Machine-learned estimates follow: all values approximate what the named method would give, and none is a calculation or measurement. Some random noise has been added.

Using ML-estimated r²SCAN, we find that the segregation energy (negative when the best interface site is more stable than a site inside the semiconductor) for the Ti2In5/Si(111) interface with interstitial silver (remark: an idealized interface) is -2.0 eV.
What does ML-estimated r²SCAN give for the segregation energy per atom (most stable interface position minus a position inside the semiconductor) of one tantalum atom in an interstitial position at the Si(100) face beneath a layer of Y3Au2 (remark: an idealized interface)? -2.93 eV.
At the ML-estimated r²SCAN level, the best-site segregation energy for the Al_i defect located at the Si(100)/SiO2 boundary (remark: an idealized interface; a learned potential made the glass) is -1.0 eV.
The predicted energy of segregation (dopant at the optimal interface site minus dopant in the semiconductor) for interstitial ruthenium at the junction of WGe2 and Si(110) (remark: an idealized interface), using ML-estimated r²SCAN, is -1.6 eV.
For an interstitial hydrogen atom at the buried interface of Cr3Ge-covered SiGe(100) (remark: an idealized interface), the segregation energy (negative when the best interface site is more stable than a site inside the semiconductor) expected from ML-estimated r²SCAN is -1.34 eV.
The value we adopt for the ML-estimated r²SCAN interfacial segregation energy (energy at the preferred interface site, taking the semiconductor interior as zero) of the Ag_i defect at the interface that Si(100) forms with Re (hcp) (remark: an idealized interface) is -2.7 eV.
In the ML-estimated r²SCAN description of an extra molybdenum atom between lattice sites placed at the Sb (arsenic type)-on-Si(110) interface (remark: an idealized interface), the interfacial segregation energy is -0.4 eV.
As for interstitial copper at an interface site in the Mo3Ge/Si(111) stack (remark: an idealized interface), the interface segregation energy (referenced to the dopant inside the semiconductor, negative if the best interface site attracts it) with ML-estimated r²SCAN comes out at -1.6 eV.
The interfacial dopant segregation energy obtained with ML-estimated r²SCAN for one sodium atom in an interstitial position placed at the Lu5Si3-on-Si(100) interface (remark: an idealized interface) is about -1.8 eV.
If ML-estimated r²SCAN is used for one germanium atom in place of a host Si atom in the interfacial region of ScGe (CrB type)/Si(100) (remark: an idealized interface), the resulting segregation energy per dopant atom is -0.1 eV.
Modelling Ni3Sb on Si(100) with an interstitial zirconium atom at the interface (remark: an idealized interface) with ML-estimated r²SCAN, one finds that the dopant segregation energy (best interface site relative to the semiconductor interior, negative if the interface is preferred) is about -2.36 eV.
We report the ML-estimated r²SCAN dopant segregation energy for TiZrO4 on Ge(100) with an interstitial oxygen atom at the interface (remark: an idealized interface; a learned potential made the glass) as about -0.8 eV.
We consider an interstitial copper atom at the Si(110) face beneath a layer of TaGe2 (remark: an idealized interface), for which the ML-estimated r²SCAN segregation energy (final minus initial energy as the dopant leaves the semiconductor interior for the best interface site) is -1.7 eV.
For a single nitrogen atom replacing Si sitting between the Zr5Ge3 (Mn5Si3 type) film and the SiGe(100) surface (remark: an idealized interface), the ML-estimated r²SCAN segregation energy (dopant energy at the best interface site minus that inside the semiconductor) is -5.21 eV.
In the ML-estimated r²SCAN description of an interstitial ruthenium atom at the buried interface of HfO2-covered Si(100) (remark: an idealized interface; a learned potential made the glass), the solute segregation energy (energy with the dopant at its preferred interface site less that with it in the semiconductor) is -0.83 eV.
ML-estimated r²SCAN | one carbon atom in place of a host Si atom located at the Si(100)/Pt2Sn3 boundary (remark: an idealized interface) | interface segregation energy (lowest-energy interface site minus semiconductor bulk site) | -0.34 eV
Property: segregation energy (minimum dopant energy over interface sites minus its energy within the semiconductor); system: substitutional boron at the interface of Cr on Si(100) (remark: an idealized interface); ML-estimated r²SCAN value: about -1.1 eV.
